Estimates for ideal, clean interfaces

Sb (0001) [R-3m] grown on LaZn (110) [Pm-3m]; ML-estimated r2SCAN+rVV10; work of separation W_sep 1.27 J/m²
MoS₂ (0001) [R3m] grown on Cr₂O₃ (0001) [R-3c]; ML-estimated r2SCAN+rVV10; work of separation W_sep 0.52 J/m²
Ta (110) [Im-3m] grown on OsSb₂ (110) [Pnnm]; ML-estimated r2SCAN+rVV10 (remark: this method failed a lab check: work of separation); work of separation W_sep 2.81 J/m²
Os (0001) [P6₃/mmc] grown on TiIr₃ (111) [Pm-3m]; ML-estimated r2SCAN+rVV10; work of separation W_sep 6.53 J/m²
PdGa (110) [P2₁3] grown on ZnWO₄ (010) [P2/c]; ML-estimated r2SCAN+rVV10 (remark: this method failed a lab check: work of separation); work of separation W_sep 0.78 J/m²
Rb₂S (111) [Fm-3m] grown on Sr₃Ti₂O₇ (001) [I4/mmm]; ML-estimated r2SCAN+rVV10; work of separation W_sep 0.28 J/m²
Bi (01-15) [R-3m] grown on CaF₂ (111) [Fm-3m]; ML-estimated r2SCAN+rVV10 (remark: this method failed a lab check: work of separation); work of separation W_sep 0.18 J/m²
Nb₂B₃ (010) [Cmcm] grown on Pd₄S (001) [P-42₁c]; ML-estimated r2SCAN+rVV10; work of separation W_sep 4.74 J/m²
LaPb₃ (110) [Pm-3m] grown on TaB₂ (0001) [P6/mmm]; ML-estimated r2SCAN+rVV10; work of separation W_sep 2.47 J/m²
Pt₂Si (100) [I4/mmm] grown on Zr (0001) [P6₃/mmc]; ML-estimated r2SCAN+rVV10; work of separation W_sep 4.27 J/m²
P-4m2 AlInP2(100) [zincblende (110)] on P-42m AgIn5Se8(001); ML-estimated r2SCAN+rVV10; work of separation W_sep 0.35 J/m²
YCo₅ (0001) [P6/mmm] grown on RuAl (110) [Pm-3m]; ML-estimated r2SCAN+rVV10; work of separation W_sep 4.1 J/m²
I-4 Cu2ZnSnS4(001) on Fm-3m CaO(100); ML-estimated r2SCAN+rVV10; work of separation W_sep 0.95 J/m²
CaO (100) [Fm-3m] grown on BaMg₂Sb₂ (10-11) [P-3m1]; ML-estimated r2SCAN+rVV10; work of separation W_sep 0.55 J/m²
YGe₃ (010) [Cmcm] grown on Co (0001) [P6₃/mmc]; ML-estimated r2SCAN+rVV10; work of separation W_sep 3.65 J/m²
Be (0001)–Mg-terminated aluminium diboride-type MgB₂ (0001) interface; ML-estimated r2SCAN+rVV10 (remark: this method has passed no lab check, and failed one on pairs that react); work of separation W_sep 2.41 J/m²
Fm-3m K2S(110) on Fd-3m C(110); ML-estimated r2SCAN+rVV10; work of separation W_sep 0.81 J/m²
Cd (0001) [P6₃/mmc] grown on TiH₂ (101) [I4/mmm]; ML-estimated r2SCAN+rVV10; work of separation W_sep 1.2 J/m²
YOF (0001) [R-3m] grown on SnSe₂ (0001) [P-3m1]; ML-estimated r2SCAN+rVV10; work of separation W_sep 0.38 J/m²
Y (0001)–orthorhombic perovskite-type LaScO₃ (010) interface; ML-estimated r2SCAN+rVV10 (remark: this method failed a lab check: a work of adhesion's change between two substrates); work of separation W_sep 2.31 J/m²
Hf₂Ge (101) [I4/mcm] grown on TiN (100) [Fm-3m]; ML-estimated r2SCAN+rVV10; work of separation W_sep 1.72 J/m²
NbB₂ (10-11) [P6/mmm] grown on Mg (10-10) [P6₃/mmc]; ML-estimated r2SCAN+rVV10; work of separation W_sep 1.96 J/m²
MoB₂ (10-14) [R-3m] grown on NaCl (100) [Fm-3m]; ML-estimated r2SCAN+rVV10 (remark: this method failed a lab check: work of separation); work of separation W_sep 0.59 J/m²
Hf (0001)–In₂O₃ (01−12) (corundum type) interface; ML-estimated r2SCAN+rVV10 (remark: this method failed a lab check: a work of adhesion's change between two substrates); work of separation W_sep 4.94 J/m²